The numbers that follow are not calculations or measurements: all are machine-learned estimates of what the specified method would give. Some random noise has been added.

The value we adopt for the ML-estimated HSE06 total binding energy (neutral cluster relative to all its separate neutral parts, positive if bound) of the Be2In2V complex in silicon is about 6.0 eV.
Next is an interface holding N at a coverage of 0.42 ML between V(110) and Y2O3(110) (bixbyite structure) (remark: not checked against measurements), where ML-estimated r2SCAN puts the relaxed separation work at 1.3 J/m².
Q: What is the ML-estimated HSE06 pair binding energy (neutral charge states, negative if unbound) for the P_Cd substitutional defect next to Si occupying one Te site in CdTe (F-43m)? A: 2.3 eV.
We consider a vacancy on the N sublattice in Si3N4 after capturing the Ag_i defect (remark: all defects neutral), for which the ML-estimated HSE06 defect-defect binding energy is 2.7 eV.
Within ML-estimated r2SCAN+rVV10, the work of separation (relaxed, with the impurity staying on whichever surface gives the lower energy) for the Bi(0001)-on-V-ended aluminium diboride-type VB2(0001) interface carrying H at an areal density of 9.7 nm^-2 (remark: this method has passed no lab check, and failed one on pairs that react) comes to 0.82 J/m².
Entry for the first-neighbour pair formed by an extra Na atom between lattice sites and Bi occupying one Sb site in GaSb: ML-estimated HSE06 neutral-state binding energy = 0.3 eV.
Within the ML-estimated r2SCAN+rVV10 approximation, the relaxed work of adhesion for Sr(001) on rock salt-type TiC(001) with Mg at a coverage of 2.50 ML between them (remark: this method has passed no lab check, and failed one on pairs that react) takes the value about 1.39 J/m².
When a vacant site bordered by four Bi in substitutional positions in germanium after capturing Ti at an interstitial site is treated with ML-estimated HSE06, the trap binding energy (last interstitial only, all species neutral, positive if trapped) is 0.7 eV.
Turning to B at an interstitial site held at a vacancy whose nearest neighbours include one Sn in Ge (Fd-3m) (remark: all defects neutral), the ML-estimated HSE06 binding energy of the added interstitial amounts to 5.3 eV.
Our ML-estimated r2SCAN estimate of the segregation energy (negative when the best interface site is more stable than a site inside the semiconductor) for the Bi (arsenic type)/Si(001) heterointerface hosting the Sc interstitial (remark: an idealized interface) is -1.5 eV.
Here the interstitial detachment energy (cost of moving the added interstitial far from the cluster, all species neutral) for a vacancy with four Te on neighbouring lattice sites in silicon after capturing an interstitial Nb atom is given by ML-estimated HSE06 as about 0.39 eV.
Question: For B occupying one Si site at the Si(001) face beneath a layer of PtGe2 (remark: an idealized interface), what is the best-site segregation energy (interface minus semiconductor interior) in ML-estimated r2SCAN? Answer: -0.7 eV.
